Machine-learning estimates, not calculations

Compound, Functional, Remark, Work of separation [J/m²]
Ga(010) on a tetragonal zirconia-structured HfO2(101) substrate, ML-predicted r2SCAN+rVV10, this method failed a lab check: a work of adhesion's change between two substrates, 0.7
P63/mmc Ti2AlN(0001) on Im-3m Ir3Ge7(110), ML-predicted r2SCAN+rVV10, -, 4.3
Pm-3m TbHg(110) on P-3m1 NiTe2(0001), ML-predicted r2SCAN+rVV10, -, 1.8
cubic MgIn2S4(100) with an orthorhombic ZrSi(010) overlayer, ML-predicted r2SCAN+rVV10, this method failed a lab check: work of separation, 1.1
cubic HfW2(111) with a tetragonal Sn(110) overlayer, ML-predicted r2SCAN+rVV10, -, 3.5
cubic Cr(100) with a tetragonal CoSn2(101) overlayer, ML-predicted r2SCAN+rVV10, -, 2.5
tetragonal NbRu(111) with a trigonal Ni2In3(10-10) overlayer, ML-predicted r2SCAN+rVV10, -, 3.6
Cmcm ScGe2(010) on P42/mnm RuO2(100), ML-predicted r2SCAN+rVV10, -, 3.8
orthorhombic BiCuS2(001) with an orthorhombic Ba3P4(110) overlayer, ML-predicted r2SCAN+rVV10, -, 0.9
cubic NbRh3(100) with a cubic CoAl(110) overlayer, ML-predicted r2SCAN+rVV10, -, 4.7
orthorhombic Rh2S3(100) with a cubic SrTiO3(100) overlayer, ML-predicted r2SCAN+rVV10, -, 0.8
cubic CaO(100) with a cubic YbIn(100) overlayer, ML-predicted r2SCAN+rVV10, this method failed a lab check: work of separation, 0.8